Rough figures, taken from calculations and perturbed at random.

If approximate HSE06 with spin–orbit coupling is used for Sb_Si at the a-Ti0.50(Si,Ge)0.50/Si0.5Ge0.5 interface (wide sample 3, layer 5, site 1, nearest neighbors: 3 Ge, 1 Si), the resulting change in electron Schottky barrier height is about -0.5 eV.
Evaluating the valence-band offset (BiTeI minus WSe2) for the WSe2/BiTeI vdW heterojunction (remark: this method failed a lab check: barrier for holes) with approximate r2SCAN+rVV10 with HSE06 band edges gives about -1.72 eV.
For Ga migration by the vacancy mechanism in TiSi2 (Fddd, C54, on Ti's site, paired with a vacancy of Ti), we find the approximate r2SCAN highest TS energy among impurity hops to be 2.5 eV.
Turning to Al in place of Ge or Si at the interface of Si0.5Ge0.5 on Si(111) (0.65×10¹⁴ per cm²) (remark: the alloy is an ordered stand-in), the approximate r2SCAN segregation energy from bulk Si amounts to about -0.26 eV.
In the case of h-YInO3(10-10) covered by pyrite-type PtAs2(100), the valence-band offset (PtAs2 minus YInO3) from approximate r2SCAN+rVV10 with HSE06 band edges is about 2.7 eV.
Turning to Sn hopping between interstitial positions in monoclinic hafnium dioxide (P21/c, q=0), the approximate HSE06 E_m along [1 0 1] amounts to about 2.1 eV.
The predicted most negative segregation energy for As in Mo at 700 K, using approximate r2SCAN, is about -1.39 eV.
The approximate HSE06 result for the binding energy E_b (neutral defects, positive means attraction) of a Hf–Ca defect pair (Hf_Zr–Ca_Zr) in monoclinic zirconium oxide (P21/c) (remark: the host may rearrange around Ca_Zr–Hf_Zr(0); the host may rearrange around Ca_Zr(0)) is about -0.49 eV.
Property: binding energy E_b (neutral defects, positive means attraction); system: Ag on Cd's site next to Na on Cd's site in zinc-blende CdTe (F-43m); approximate HSE06 value: 1.3 eV.
Method: approximate HSE06 with spin–orbit coupling; property: segregation energy E_seg from the bulk; structure: wide sample 8 of the contact of amorphous Ti0.50Si0.50 on silicon with Si replaced by Se at plane 4, site 6 (4 Si neighbours); value: about -1.25 eV.
